All results below come from a machine-learned surrogate that estimates what the named method would give; none is a calculation or measurement. Some random noise has been added.

In this work, the bulk-to-interface segregation energy for interstitial Co at the interface that SiGe(001) forms with amorphous La0.6Sc0.4O1.5 (remark: an idealized interface; a learned potential made the glass) at the estimated r2SCAN level is -1.2 eV.
Estimated r2SCAN predicts the segregation energy (final minus initial energy as the dopant leaves the semiconductor interior for the best interface site) for the ZrSi2/Ge(110) heterointerface hosting an extra Na atom between lattice sites (remark: an idealized interface) to be -0.97 eV.
Turning to interstitial Ru where Y2Au (relaxed from COD 2018284) meets SiGe(110) (remark: an idealized interface), the estimated r2SCAN bulk-to-interface segregation energy amounts to -2.2 eV.
This section concerns the Pd_i defect at an interface site in the ScNi/Si(001) stack (remark: an idealized interface), whose segregation energy (minimum dopant energy over interface sites minus its energy within the semiconductor) in estimated r2SCAN is about -1.3 eV.
Note that the estimated r2SCAN segregation energy (minimum dopant energy over interface sites minus its energy within the semiconductor) for interstitial Ni sitting between the Sc5Si3 film and the Si(111) surface (remark: an idealized interface) is -1.5 eV.
The estimated r2SCAN result for the dopant segregation energy (best interface site relative to the semiconductor interior, negative if the interface is preferred) of an extra Cr atom between lattice sites at the interface of Si(111) with an overlayer of Y (remark: an idealized interface) is -1.0 eV.
The estimated r2SCAN result for the segregation energy (dopant energy at the best interface site minus that inside the semiconductor) of one Sc atom in an interstitial position at the interface between TiPt3 and Ge(001) (remark: an idealized interface) is -2.5 eV.
The best-site segregation energy obtained with estimated r2SCAN for the Ni interstitial at the interface of Ge(001) with an overlayer of amorphous Zr0.8Sc0.2O1.9 (remark: an idealized interface; a learned potential made the glass) is 0.4 eV.
